# Predictions of a model fitted to DFT for real and hypothetical materials (not simulated directly)

formula; space group; functional; remark; predicted band gap [eV]
K8Al3CoO10; P1; ML-hybrid DFT (HSE06); -; 3.23
Fe₂SnI₈; C2/m, no. 12; ML-hybrid DFT (HSE06); -; 1.56
LaSc₃P₄; Cmmm, no. 65; ML-hybrid DFT (HSE06); -; 0.00
Zn₃Sn₂O₇; Cmc2₁, no. 36; ML-hybrid DFT (HSE06); -; 2.98
Ag₃Ti₂Si₃B₆; I4̄3m, no. 217; ML-hybrid DFT (HSE06); -; 0.00
RbMnIrF6; P312; ML-hybrid DFT (HSE06); -; 4.22
NiZr4Zn; F-43m; ML-hybrid DFT (HSE06); -; 0.00
RbMnInCl₄; P2, no. 3; ML-hybrid DFT (HSE06); -; 4.17
Mg15CdSe8S8; Fmm2; ML-DD-r2SCANH with spin-orbit coupling; -; 4.47
Pb3Cu12RhSn16O48; P1; ML-hybrid DFT (HSE06); -; 1.84
TiNb₇V₂Cr₂O₁₆; P4/mmm, no. 123; ML-hybrid DFT (HSE06); -; 0.11
Tl12Si4Sn3Se12S10; Pm; ML-hybrid DFT (HSE06); -; 1.83
KRbAu₄Cl₁₆; Cm, no. 8; ML-hybrid DFT (HSE06); -; 2.42
ErRhO₂(OH)₂; Pc, no. 7; ML-hybrid DFT (HSE06); 4f levels left out; 3.26
AlCo₃Pd₃Rh₃Se₃; R3m, no. 160; ML-hybrid DFT (HSE06); -; 0.00
BiGa₂₆N₂₇; Fm3̄m, no. 225; ML-hybrid DFT (HSE06); -; 1.27